Approximate values: calculated results with some random noise added.

For interstitial In (Inᵢ) diffusion in aluminium arsenide (AlAs) (charge state +1), we find the approximate r2SCAN barrier to long-range migration in three dimensions to be 0.6 eV.
Density functional theory with approximate HSE06 puts the barrier to long-range migration in three dimensions for interstitial Au (Auᵢ) diffusion in anatase titanium(IV) oxide (I4₁/amd, No. 141, charge state +3) at about 1.66 eV.
The approximate r2SCAN data give the barrier to long-range migration in three dimensions for interstitial Cu (Cuᵢ) diffusion in rhombohedral lanthanum aluminium oxide (R3̄c, No. 167, charge state +2, unpaired electrons: 1) as about 2.12 eV.
The short answer is that the approximate HSE06 migration barrier along [0 1 0] for interstitial Ga (Gaᵢ) diffusion in orthorhombic yttrium(III) fluoride (Pnma, No. 62, charge state +1) is 0.5 eV.
Approximate HSE06 predicts the barrier to long-range migration in three dimensions for S migration by the vacancy mechanism in HfSiO4 (I41/amd, zircon-type, on O's site, paired with a vacancy of O, charge +2) to be 1.89 eV.
The predicted barrier to long-range migration in three dimensions for vacancy-assisted diffusion of substitutional Ta on Mo sites in molybdenum (Mo), using approximate r2SCAN, is 1.40 eV.
The entry for F migration by the vacancy mechanism in GeO2 (P3121, α-quartz, on O's site, paired with a vacancy of O, charge +3) (remark: The guest and the vacancy have formal charges of one sign, so they may repel, and be kept together only by the definition; In r2SCAN a form with the empty site further from the guest, or the host further rearranged, lies up to 0.2 eV below the lowest compact form) records the approximate r2SCAN migration barrier along [0 0 1] as 2.0 eV.
Approximate HSE06 predicts the barrier to long-range migration in three dimensions for Si migration by the vacancy mechanism in BN (F-43m, zinc-blende, on B's site, paired with a vacancy of B, charge -2) to be 3.90 eV.
The short answer is that the approximate HSE06 barrier to long-range migration in three dimensions for vacancy-assisted diffusion of substitutional As on Te sites in zinc telluride (ZnTe) (charge state +1) is 1.8 eV.
The short answer is that the approximate r2SCAN barrier to migration along the (0 0 1) plane for vacancy-assisted diffusion of substitutional S on O sites in wurtzite beryllium monoxide (P6₃mc, No. 186, charge state 0) (remark: At the highest saddle the closed shell isn't the lowest electronic state) is about 5.32 eV.
The approximate HSE06 result for the barrier to long-range migration in three dimensions of interstitial P (Pᵢ) diffusion in α-quartz germanium(IV) oxide (P3₁21, No. 152, charge state -1) (remark: In r2SCAN a form with the displaced host atom further from the guest, or the host further rearranged, lies up to 0.3 eV below the lowest compact form) is about 2.3 eV.
The barrier to long-range migration in three dimensions obtained with approximate r2SCAN for Ru migration by the interstitial mechanism in BAs (F-43m, zinc-blende, charge 0, unpaired electrons: 2) is 2.3 eV.
The approximate r2SCAN prediction for the barrier to migration along the (0 0 1) plane of interstitial He (Heᵢ) diffusion in tetragonal tin(II) oxide (P4/nmm, No. 129, charge state 0) is 0.54 eV.
System: interstitial C (Cᵢ) diffusion in orthorhombic disilicon dinitride oxide (Cmc2₁, No. 36, charge state -2); functional: approximate HSE06; migration barrier along [0 0 1]: about 2.57 eV.
Property: barrier to long-range migration in three dimensions; system: vacancy-assisted diffusion of substitutional Zn on B sites in zinc-blende boron monoarsenide (F4̄3m, No. 216, charge state -4) (remark: The guest and the vacancy have formal charges of one sign, so they may repel, and be kept together only by the definition; In r2SCAN a form with the empty site further from the guest, or the host further rearranged, lies up to 0.2 eV below the lowest compact form; The r2SCAN search in 216 sites also met a path whose top is at only about 3.1 eV); approximate HSE06 value: about 3.72 eV.
